ML-r²SCAN predicts that the V$_{\mathrm{O}}^{0}$ defect in monoclinic Na5 O6 Os1 (No. 12) (O-rich limit) has a defect formation enthalpy ΔH$_{f}$ of 2.60 eV.
ML-HSE predicts that the (100) surface of SnH6S2Cl6 (P213) (from the bulk band edges) has an ionisation energy of 8.04 eV.
ML-r2SCAN+rVV10 gives orthorhombic Cu1 Hg1 Ra1 S3 (No. 63) a bulk elastic modulus of 45.6 GPa.
ML-HSEsol predicts that tetragonal As8 In5 La3 (No. 81) has a static ε$_{r}$ of 24.6.
ML-PBEsol + spin-orbit coupling predicts that orthorhombic Cu1 Sr2 Zn3 (No. 69) has an electron-phonon resistivity at 300 K of 20.8 uOhm cm.
ML-r2SCAN+rVV10 gives a film of Cmcm BaPd (010) on I4/mcm Ir$_{3}$Si (101) (remark: this method failed a lab check) a separation work of 2.18 J m-2.
ML-r2SCANh predicts that the V$_{\mathrm{O}}^{0}$ defect in tetragonal Ca1 Co2 O12 Si3 Y2 (No. 142) (O-rich limit) has a defect formation enthalpy ΔH$_{f}$ of 6.07 eV.
ML-r²SCAN gives cubic Al3 B1 Ge3 H4 Li4 O12 (No. 218) an E$_{f}$ of -2.09 eV/atom.
ML-r²SCAN predicts that Na2SrZn2S4 (C2/m) has a predicted band gap of 2.64 eV.
an ML model of the study of a defect (r2SCAN+rVV10, against HSE06's band edges) gives interstitial H in RhSbAs (P21/c) (remark: further charges may be stable) a formation energy of the defect with the Fermi level at mid-gap, under growth conditions that favour it of 1.51 eV.
ML-r2SCAN+rVV10 predicts that a-SiB$_{2.611}$C$_{1.944}$ (mass density 2.628 g cm⁻³) (remark: a learned potential made the glass) has a formation energy E$_{f}$ of 0.21 eV/atom.
ML-r2SCAN+rVV10 with HSE06 band edges gives P on S's site in BaS3 (P-421m) (remark: further charges may be stable) an ε(0/1-) − E$_{v}$ of 1.11 eV.
ML-r²SCAN predicts that the V$_{\mathrm{Ni}}^{0}$ defect in orthorhombic Ge4 Ni17 Si3 Ti6 (No. 42) (Ni-rich limit) has a defect formation enthalpy ΔH$_{f}$ of 0.34 eV.
ML-r²SCAN predicts that Y8PtSi7S28 (P1) has an E$_{f}$ of -1.44 eV/atom.
ML-HSE gives the Co$_{\mathrm{Al}}$ defect in orthorhombic Al1 As3 Sr3 (No. 64) (remark: further charges may be stable) an ε(0/1-) − E$_{v}$ of 0.40 eV.
ML-r²SCAN predicts that LuCd3 (Cmcm) has a Drude plasma energy ħΩ_p of 5.06 eV.
ML-r2SCAN with HSE06 band edges gives the W$_{\mathrm{Si}}$ defect in beta-triboron silicide (remark: further charges may be stable) an ε(0/1-) − E$_{v}$ of 1.71 eV.
ML-r²SCAN gives Li2CrPbC2O8 (R3) (at 300 K) a lattice thermal conductivity κ$_{l}$ in the absence of isotopic disorder of 1.66 W/m·K.
ML-r2SCAN+rVV10 predicts that a film of P6$_{3}$/mmc Ti (10-10) on R-3m Bi$_{2}$Te$_{3}$ (0001) (remark: this method failed a lab check) has a separation work of 2.44 J m-2.
ML-HSE gives the P$_{\mathrm{O}}$ defect in monoclinic C$_{16}$H$_{6}$O$_{8}$Pb$_{2}$ (No. 12) (remark: further charges may be stable) an ε(0/1-) − E$_{v}$ of 1.85 eV.
ML-r2SCAN+rVV10 with HSE06 band edges predicts that the R3c BiAlO$_{3}$ (11-20)/P2$_{1}$3 FeSi (100) heterojunction has a valence band discontinuity ΔE$_{v}$ (positive if higher in BiAlO$_{3}$) of -2.25 eV.
ML-r2SCAN+rVV10 gives monoclinic ordered HfRhSb$_{0.5}$As$_{0.5}$ (No. 6) (temperature: 300) a r2SCAN-BTE orientationally averaged lattice thermal conductivity at 300 K in the isotopically pure limit of 13.6 W/m·K.
an ML model of the study of adsorption in HSE06+D4 (starting from r2SCAN's structures) gives the (10-10) facet of hexagonal Cu3 Ga1 (No. 194) a H adsorption energy (HSE06+D4) of -0.28 eV.
ML-r2SCAN with HSE06's shift gives a-Zr$_{12.9}$Ta$_{11.6}$Hf$_{6.9}$O$_{68.6}$ (remark: a learned potential made the glass; this method failed a lab check) a predicted Tauc gap of 4.85 eV.
ML-r²SCAN predicts that tetragonal Au3 Rb1 Sc4 (No. 123) has a bulk elastic modulus of 40.6 GPa.
ML-r²SCAN gives CaZnO2 (R-3m) (temperature: 300) a r2SCAN-BTE orientationally averaged lattice thermal conductivity at 300 K in the isotopically pure limit of 4.1 W/m·K.
ML-r2SCAN with hybrid band edges gives the interface between a-Si$_{0.6}$Zn$_{0.4}$O$_{1.6}$ and 4H-SiC (remark: a learned potential made the glass; this method failed a lab check) a CBO (barrier for electrons) of 0.98 eV.
ML-r2SCAN+rVV10 gives a-Nb$_{12.6}$La$_{11.5}$Al$_{10.8}$O$_{65}$ (remark: a learned potential made the glass) a density ρ of 4.97 g/cc.
ML-r2SCAN+rVV10 with HSE06 band edges predicts that Fe (100)/single-layer GeS (remark: this method failed a lab check) has an electron barrier height of 0.97 eV.
ML-HSE predicts that the H$_{\mathrm{i}}$ defect in monoclinic La2 O12 W1 Y4 (No. 8) (remark: further charges may be stable) has an ε(0/1-) − E$_{v}$ of 3.88 eV.
ML-r2SCAN with HSE06's shift gives a-Hf$_{21.4}$B$_{9.8}$Al$_{2.5}$Ta$_{1.4}$O$_{64.9}$ (remark: a learned potential made the glass; this method failed a lab check) a predicted Tauc gap of 5.44 eV.
ML-r2SCAN+rVV10 predicts that monoclinic Ag7 Hg7 In7 Li2 S24 Ti1 (No. 8) has a r2SCAN-BTE orientationally averaged lattice thermal conductivity at 300 K in the isotopically pure limit of 0.39 W/m·K.